crystal & symmetry & theory & average linear thermal expansion coefficient at room temperature [10⁻⁶/K] \\
\hline
CsRb2LiO2 & Pnnm & ML-r²SCAN & 28.4 \\